Surrogate-model predictions

ML-r²SCAN+rVV10 gives Pnma PdGe(101) on Pnma PdSi(101) a work of separation of 3 J/m².

ML-r²SCAN+rVV10 gives hexagonal Hf(0001)/tetragonal SrMoO4(101) (remark: this method failed a lab check: work of separation) a work of separation of 1.8 J/m².

ML-r²SCAN+rVV10 gives hexagonal Zr5Si3(10-11)/monoclinic TaTe2(20-1) a work of separation of 1.8 J/m².

ML-r²SCAN+rVV10 gives hexagonal K3P(10-10)/hexagonal Al5C3N(0001) a work of separation of 0.3 J/m².

ML-r²SCAN+rVV10 predicts that Pnma Ni2Si(101) on I4/m Ti5Se4(110) has a work of separation of 1.9 J/m².

ML-r²SCAN+rVV10 gives monoclinic Nb2Se3(10-1)/cubic KTaO3(110) (remark: this method failed a lab check: work of separation) a work of separation of 0.6 J/m².

ML-r²SCAN+rVV10 predicts that hexagonal Ti2GaN(10-10)/cubic HfRu(100) has a work of separation of 2.9 J/m².

ML-r²SCAN+rVV10 gives tetragonal Y2BiO2(001)/orthorhombic Pd2B(010) a work of separation of 2.7 J/m².

ML-r²SCAN+rVV10 gives hexagonal Ti3Al(10-10)/tetragonal LuPO4(110) (remark: this method failed a lab check: work of separation) a work of separation of 1.5 J/m².

ML-r²SCAN+rVV10 predicts that tetragonal WSi2(101)/tetragonal Na2HgO2(001) (remark: this method failed a lab check: work of separation) has a work of separation of 0.8 J/m².

ML-r²SCAN+rVV10 predicts that cubic Mo3Ga(100)/cubic Ta(100) has a work of separation of 4.9 J/m².

ML-r²SCAN+rVV10 gives tetragonal CoGa3(100)/cubic TiTc(110) a work of separation of 3.7 J/m².

ML-r²SCAN+rVV10 gives I41/amd Sn(110) on P4/nmm BiOI(001) (remark: this method failed a lab check: work of separation) a work of separation of 0.3 J/m².

ML-r²SCAN+rVV10 predicts that cubic LaMg3(100)/trigonal Ge2Sb2Te5(0001) (remark: this method failed a lab check: work of separation) has a work of separation of 1.9 J/m².

ML-r²SCAN+rVV10 gives a Pt3Sn(111) coating on WO3(001) (remark: this method failed a lab check: a work of adhesion's change between two substrates) a work of separation of 0.7 J/m².

ML-r²SCAN+rVV10 predicts that a Pt3Sn(111) coating on TaN-terminated ε-TaN-type TaN(11−21) (remark: this method has passed no lab check, and failed one on pairs that react) has a work of separation of 3 J/m².

ML-r²SCAN+rVV10 predicts that cubic SrPd2(110)/hexagonal YB2(10-11) has a work of separation of 2.5 J/m².

ML-r²SCAN+rVV10 gives cubic CoAl2O4(100)/cubic NaCl(100) a work of separation of 0.8 J/m².

ML-r²SCAN+rVV10 gives hexagonal ZnO(10-10)/cubic ZnS(100) a work of separation of 1.2 J/m².

ML-r²SCAN+rVV10 predicts that cubic YbHg(110)/orthorhombic FeAl6(100) has a work of separation of 2.1 J/m².

ML-r²SCAN+rVV10 predicts that cubic VIr3(100)/tetragonal MnPt(001) has a work of separation of 5.3 J/m².

ML-r²SCAN+rVV10 gives hexagonal MgB2(0001)/orthorhombic BaH2(001) (remark: this method failed a lab check: work of separation) a work of separation of 1.7 J/m².

ML-r²SCAN+rVV10 predicts that Pnnm OsAs2(010) on Fm-3m ZrO2(111) has a work of separation of 0.9 J/m².

ML-r²SCAN+rVV10 predicts that R-3m Ti5Al2C3(0001) on P-421c Pd4S(001) has a work of separation of 5.2 J/m².